Surrogate-model predictions

- alpha-quartz silica, C_{i}-C_{i} complex: ML-estimated DFT-HSE06 (remark: shallow levels aren't counted) ε(4-/2-) − Ev 7.57 eV
- germanium (Ge), Te_{Ge}-Pt_{Ge} complex: ML-predicted DFT-HSE06 (remark: shallow levels aren't counted) ε(+/2+) − Ev 0.06 eV
- rutile TiO2 (P42/mnm), Be on Ti's site next to C on Ti's site: ML-predicted DFT-HSE06 (remark: shallow levels aren't counted) ε(0/+) − Ev 0.54 eV
- alpha-alumina (No. 167), Ca_{Al}-Ag_{Al} complex: ML-DFT-HSE06 (remark: shallow levels aren't counted) ε(3-/2-) − Ev 2.93 eV
- cubic boron arsenide (No. 216), Si_{As}-I_{As} complex: ML-estimated DFT-HSE06 (remark: shallow levels aren't counted) ε(-/+) − Ev 1.74 eV
- BN (F-43m), Be on B's site next to P on N's site: ML-estimated DFT-HSE06 (remark: shallow levels aren't counted) acceptor ionization energy (-/0) 1.73 eV
- o-hafnium oxide (No. 29), Si_{Hf}-Re_{Hf} complex: ML-estimated DFT-HSE06 (remark: shallow levels aren't counted) ε(2+/3+) − Ev 2.48 eV
- α-quartz germanium dioxide (No. 152), C_{i}-N_{O} complex: surrogate DFT-HSE06 (remark: shallow levels aren't counted) ε(+/2+) − Ev 1.04 eV
- 3C-silicon carbide, W_{C}-Se_{Si} complex: ML-estimated DFT-HSE06 (remark: shallow levels aren't counted) ε(0/+) − Ev 2.08 eV
- hafnon (hafnium silicate), v_{O}-Sn_{Hf} complex: estimated DFT-HSE06 (remark: shallow levels aren't counted) acceptor ionization energy (-/0) 5.21 eV
- diamond cubic Si (Fd-3m), interstitial Si next to interstitial Si: ML-DFT-HSE06 (remark: shallow levels aren't counted) ε(0/+) − Ev 0.37 eV
- zinc selenide (ZnSe), Cr_{i}-v_{Zn} complex: surrogate DFT-HSE06 (remark: shallow levels aren't counted) ε(+/2+) − Ev 0.05 eV